a-ZrSeS (atomic ratio Zr:Se:S = 32:51:17) | ML-r2SCAN+rVV10 (remark: a learned potential made the glass) | Young's modulus 44.5 GPa
BiPd6Mn3 [C2/m, monoclinic] | ML-r2SCAN meta-GGA | plasma frequency 3.06 eV
Mg5AuTe6 [P-1] | ML-r2SCAN+rVV10 | plasma frequency 1.87 eV
Cd2GeSe3 [P-1, triclinic], neutral selenium vacancy (V_Se), Se-rich | ML-r2SCAN+rVV10 | formation energy 2.22 eV
Ag2BaSiS4 [I-42m, tetragonal] | ML-HSE06 hybrid DFT | predicted band gap 1.92 eV
β-Al0.75Ga1.25O3/β-Al1.25Ga0.75O3 on β-Al1.5Ga0.5O3(010) | an ML model of a dielectric-dependent hybrid + spin-orbit coupling (remark: this method failed a lab check) | hole barrier from the first layer into the second 0.10 eV
amorphous Sb12Ge12Se76 | ML-r2SCAN+D3 (remark: a learned potential made the glass) | formation energy -0.09 eV/atom
Bi2PtSr [P4/nmm, tetragonal], (0 0 1) surface plane | ML-RPBE | adsorption energy of CH3 by RPBE 1.08 eV
ordered Cs0.5Rb2K0.5Bi [P-6m2, hexagonal] | ML-HSE06 hybrid DFT | predicted band gap 0.23 eV
CuZn(110)/YAlO3(001) (orthorhombic perovskite type) interface | ML-r2SCAN+rVV10 (remark: this method failed a lab check) | work of separation 1.17 J/m²
amorphous Pb87La13 oxide | ML-r2SCAN meta-GGA (remark: a learned potential made the glass) | static dielectric constant 19.1
InCdNTe [R3m, rhombohedral], neutral tellurium vacancy (V_Te), Te-rich | ML-r2SCAN+rVV10 | formation energy 1.15 eV
Al0.5Ga0.5N/In0.3125Al0.6875N on Al0.1875Ga0.8125N(0001) | ML-HSE06 + spin-orbit coupling (remark: this method failed a lab check) | hole barrier from the first layer into the second -0.34 eV
NbLiS3 [Cmc2_1, orthorhombic], (1 1 0) surface plane | ML-r2SCAN meta-GGA | surface energy 0.19 J/m²
SrZnGa2S [Pmmm] | ML-r2SCAN meta-GGA | plasma frequency 3.46 eV
MgGeN2 [Pna2_1, orthorhombic], (0 1 0) surface plane, from the bulk band edges | ML-HSE06 hybrid DFT | ionization potential 6.37 eV